Estimates for ideal, clean interfaces

crystal & theory & work of separation [J/m²] \\
\hline
TaN (100) [Fm-3m]/WB (112) [I4_1/amd] & ML-r²SCAN+rVV10 & 3.63 \\